Predictions of a model fitted to DFT for possibly hypothetical materials

[ML-hybrid DFT (HSE06)] (001) PtSiS surface (P21/c), from the bulk band edges: ionization potential = 6.2 eV
[ML-hybrid DFT (HSE06)] sodium cadmium fluoride (NaCd2F5) (Cmcm), (110) surface, from the bulk band edges: ionization potential = 8.7 eV
[ML-hybrid DFT (HSE06)] AsTe2 (C2/m), (110) surface, from the bulk band edges: ionization potential = 4.9 eV
[ML-hybrid DFT (HSE06)] (010) C15H11CrNO3 surface (P-1), from the bulk band edges: ionization potential = 5.7 eV
[ML-hybrid DFT (HSE06)] AgCuTiTe3 (C2/m), (010) surface, from the bulk band edges: ionization potential = 5.2 eV
[ML-hybrid DFT (HSE06)] K5Ca2Ge3P7 (Pm), (010) surface, from the bulk band edges: ionization potential = 2.9 eV
[ML-r2SCAN+rVV10] Cu4S3Cl4O8 (Pmc21), (100) surface, from the bulk band edges: ionization potential = 6.5 eV
[ML-hybrid DFT (HSE06)] indium selenide (In2Se5) (C2/m), (20-1) surface, from the bulk band edges: ionization potential = 5.7 eV
[ML-hybrid DFT (HSE06)] barium zirconium fluoride (BaZr2F10) (P-1), (102) surface, from the bulk band edges: ionization potential = 10.8 eV
[ML-hybrid DFT (HSE06)] Tl4O(CO3) (C2/m), (101) surface, from the bulk band edges: ionization potential = 5.2 eV
[ML-hybrid DFT (HSE06)] magnesium gold carbide (Mg31AuC48) (Cm), (010) surface, from the bulk band edges: ionization potential = 4.1 eV
[ML-r2SCAN+rVV10] cesium lithium hafnium sulfide (CsLiHfS3) (Cmcm), (001) surface, from the bulk band edges: ionization potential = 4.9 eV